Estimates for ideal, clean interfaces

formula, functional, remark, work of separation [J/m²]
BaAg5(0001)/Bi2Te3(0001) junction, surrogate r2SCAN+rVV10, this method failed a lab check: work of separation, 0.8
TaIr3(111)/Au(111) junction, surrogate r2SCAN+rVV10, -, 3.2
Ir3Ge7(100)/GdSb(100) junction, surrogate r2SCAN+rVV10, -, 1.7
Hf(0001)/Ni2Si(101) junction, surrogate r2SCAN+rVV10, -, 4.6
Pm-3m HfRu(110) on Pm-3m CoGa(110), surrogate r2SCAN+rVV10, -, 4.1
TaAs2(20-1)/Pt2Te3(0001) junction, surrogate r2SCAN+rVV10, -, 0.6
WTe2(001)/ZnO(10-10) junction, surrogate r2SCAN+rVV10, this method failed a lab check: work of separation, 0.5
NbSb2(20-1)/Ir(100) junction, surrogate r2SCAN+rVV10, -, 3.4
P4/nmm Ta2Se(001) on Fd-3m YNi2(100), surrogate r2SCAN+rVV10, -, 1.5
Pm-3m SrTl(111) on I4/mcm Ba3SiO5(110), surrogate r2SCAN+rVV10, this method failed a lab check: work of separation, 1.2
Pt2Ge3(100)/Cd2GeAs4(001) junction, surrogate r2SCAN+rVV10, this method failed a lab check: work of separation, 1.6
Pd2B(010)/Zr5Si3(10-11) junction, surrogate r2SCAN+rVV10, -, 3.6
SrTiO3(110)/Zn2SnO4(101) [spinel (111)] junction, surrogate r2SCAN+rVV10, -, 1.5
B-terminated MgB2(10−14) (aluminium diboride structure)–Ti(0001) interface, surrogate r2SCAN+rVV10, "this method has passed no lab check, and failed one on pairs that react", 3.6
P21/m ZrTe3(10-1) on Pm-3m CoGa(110), surrogate r2SCAN+rVV10, -, 1.3
P-31c Ti6O(0001) on Pm-3m YbHg(100), surrogate r2SCAN+rVV10, -, 2.9
NbGa3(112)/Sb2Te3(0001) junction, surrogate r2SCAN+rVV10, this method failed a lab check: work of separation, 0.8
Ta(110)/Cu2ZnSiS4(110) junction, surrogate r2SCAN+rVV10, this method failed a lab check: work of separation, 2.1
P42/nmc Nb4O5(100) on R-3m TlBiTe2(10-14), surrogate r2SCAN+rVV10, this method failed a lab check: work of separation, 2
MoP(10-10)/YB4(001) junction, surrogate r2SCAN+rVV10, -, 3.1
Sr-terminated SrZrO3(101) (orthorhombic perovskite structure)–Al(111) interface, surrogate r2SCAN+rVV10, this method failed a lab check: a work of adhesion's change between two substrates, 1.2
SrN2O6(100)/MgSe(100) junction, surrogate r2SCAN+rVV10, -, 0.4
Nb5B6(010)/CdSiAs2(110) junction, surrogate r2SCAN+rVV10, this method failed a lab check: work of separation, 3
Ta2Se(001)/fcc Co(110) junction, surrogate r2SCAN+rVV10, -, 1.4
NbTe4(111)/TaSi2(0001) junction, surrogate r2SCAN+rVV10, -, 1.7
monoclinic Al2O3(100)/FeP2(101) junction, surrogate r2SCAN+rVV10, -, 0.6
AlSb(110)/cubic CdS(100) junction, surrogate r2SCAN+rVV10, -, 1
FeCo(110)/Ti6Ge5(011) junction, surrogate r2SCAN+rVV10, -, 4
F-43m ScNiBi(110) on Fm-3m CaF2(110), surrogate r2SCAN+rVV10, -, 0.8
Im-3m Nb(100) on P4/mmm MnPd(001), surrogate r2SCAN+rVV10, -, 4.1
SrHCl(001)/AlGaAs2(001) [zincblende (100)] junction, surrogate r2SCAN+rVV10, -, 0.5
Fm-3m Ca(110) on Pnma LaGaO3(100), surrogate r2SCAN+rVV10, this method failed a lab check: work of separation, 1.8